Surrogate-model predictions

[estimated DFT-HSE06] monoclinic InGaZnO4 (P2/m), Nb incorporated on the Ga sublattice adjacent to P incorporated on the Zn sublattice, ordered arrangement of the alloy atoms (remark: shallow levels aren't counted): (+5/+3) thermodynamic transition level above the valence band edge = 1.8 eV